{"formula": "tellurium in copper at 400 K", "xc": "ML-DFT (r2SCAN)", "grain boundary segregation free energy [eV]": -0.97}
{"formula": "manganese in tungsten at 750 K", "xc": "ML-DFT (r2SCAN)", "grain boundary segregation free energy [eV]": -0.63}